Surrogate-model predictions

* FePt(001) (P4/mmm)/HoRh(111) (Pm-3m): surrogate r2SCAN+rVV10 work of separation 4 J/m²
* P63/mmc Ti3Al(10-10) on R-3m MgB9N(0001): surrogate r2SCAN+rVV10 (remark: this method failed a lab check: work of separation) work of separation 4.5 J/m²
* BiOF(001) (P4/nmm)/Bi2O2S(021) (Pnnm): surrogate r2SCAN+rVV10 work of separation 0.4 J/m²
* NbGa3(001) (I4/mmm)/CdSe(100) (F-43m): surrogate r2SCAN+rVV10 (remark: this method failed a lab check: work of separation) work of separation 1.6 J/m²
* HfW2(111) (Fd-3m)/MgAl2C2(10-11) (P-3m1): surrogate r2SCAN+rVV10 (remark: this method failed a lab check: work of separation) work of separation 2.8 J/m²
* AgCuS(100) (Cmcm)/Sr2NI(0001) (R-3m): surrogate r2SCAN+rVV10 work of separation 0.5 J/m²
* In(101) coating on LiGaO2(100) (β-NaFeO2 structure): surrogate r2SCAN+rVV10 (remark: this method failed a lab check: a work of adhesion's change between two substrates) work of separation 1.2 J/m²
* CrO2(110) (P42/mnm)/YVO4(100) (I41/amd): surrogate r2SCAN+rVV10 (remark: this method failed a lab check: work of separation) work of separation 1.4 J/m²
* Sr(001) coating on ScB2(10−11) (aluminium diboride structure): surrogate r2SCAN+rVV10 (remark: this method has passed no lab check, and failed one on pairs that react) work of separation 1.6 J/m²
* TbHg(110) (Pm-3m)/ScSe(100) (Fm-3m): surrogate r2SCAN+rVV10 work of separation 1.3 J/m²
* Rh(111) (Fm-3m)/AlP(100) (F-43m): surrogate r2SCAN+rVV10 (remark: this method failed a lab check: work of separation) work of separation 3.4 J/m²
* Ru(0001) (P63/mmc)/AlAs(110) (F-43m): surrogate r2SCAN+rVV10 (remark: this method failed a lab check: work of separation) work of separation 2.6 J/m²
* SrCl2(110) (Fm-3m)/AgBr(100) (Fm-3m): surrogate r2SCAN+rVV10 work of separation 0.4 J/m²
* YSi2(001) (I41/amd)/LaScO3(001) (Pnma): surrogate r2SCAN+rVV10 (remark: this method failed a lab check: work of separation) work of separation 1.3 J/m²
* MoO2(101) (P42/mnm)/NaBiO3(0001) (R-3): surrogate r2SCAN+rVV10 (remark: this method failed a lab check: work of separation) work of separation 2.5 J/m²
* TmAu(110) (Pm-3m)/RbTbS2(10-14) (R-3m): surrogate r2SCAN+rVV10 (remark: this method failed a lab check: work of separation) work of separation 1.2 J/m²
* Hf2N2S(0001) (P-3m1)/Ba3Nb2O8(0001) (R-3m): surrogate r2SCAN+rVV10 work of separation 0.5 J/m²
* Zr3Te(100) (I-4)/Li(110) (Im-3m): surrogate r2SCAN+rVV10 work of separation 1.5 J/m²
* CuPN2(101) (I-42d)/GeS(100) (Pnma): surrogate r2SCAN+rVV10 work of separation 1.2 J/m²
* Au2O3(010) (Fdd2)/BaO(100) (Fm-3m): surrogate r2SCAN+rVV10 work of separation 1.8 J/m²
* TaTe4(100) (P4/mcc)/Ti9Se2(010) (Pbam): surrogate r2SCAN+rVV10 work of separation 1.8 J/m²
* Al(001) coating on Ti-terminated Ti2GaC(0001) (211 MAX structure): surrogate r2SCAN+rVV10 (remark: this method has passed no lab check, and failed one on pairs that react) work of separation 4.1 J/m²
* ZnAl2O4(110) (Fd-3m)/CsAu(110) (Pm-3m): surrogate r2SCAN+rVV10 work of separation 0.7 J/m²
* Li(110) (Im-3m)/Cu(110) (Fm-3m): surrogate r2SCAN+rVV10 work of separation 2.2 J/m²
* Pd2Si(11-21) (P-62m)/ZnF2(101) (P42/mnm): surrogate r2SCAN+rVV10 (remark: this method failed a lab check: work of separation) work of separation 0.9 J/m²
* Cmcm HfSi2(010) on R-3m KPrO2(10-14): surrogate r2SCAN+rVV10 (remark: this method failed a lab check: work of separation) work of separation 1.7 J/m²
* VH2(111) (Fm-3m)/Pd4S(001) (P-421c): surrogate r2SCAN+rVV10 work of separation 2.9 J/m²
* Ti(0001) on HfC(110) (rock salt structure): surrogate r2SCAN+rVV10 (remark: this method has passed no lab check, and failed one on pairs that react) work of separation 5.2 J/m²
* ZrGe(001) (Pnma)/GaAs(111)B (F-43m): surrogate r2SCAN+rVV10 (remark: this method failed a lab check: work of separation) work of separation 1.7 J/m²
* Pm-3m YAg(110) on Im-3m Mo(110): surrogate r2SCAN+rVV10 work of separation 3.2 J/m²
* Ni3Se2(01-12) (R32)/LaPb3(100) (Pm-3m): surrogate r2SCAN+rVV10 work of separation 1.1 J/m²
* Ba2BiSbO6(11-20) (R-3)/AlInAs2(112) (P-4m2) [zincblende (110)]: surrogate r2SCAN+rVV10 work of separation 1.1 J/m²